# A fitted model's guesses for real and hypothetical materials (not simulated directly)

When the (001) surface of CsNdTe4 (P4/nbm, No. 125) is calculated with ML-r2SCAN+rVV10 (remark: 4f levels left out), the IP is 1.33 eV.
We ran ML-r2SCAN meta-GGA on the (013) surface of AlBr4Cl4Pa (Pm, No. 6) and found that its IP is 7.58 eV.
When the (100) surface of Cu2S2SeSi (Imm2, No. 44) is calculated with ML-r2SCAN+rVV10, the IP is 5.29 eV.
When the (10-2) surface of KO8V3 (P21/m, No. 11) is calculated with ML-r2SCAN meta-GGA, the IP is 7.23 eV.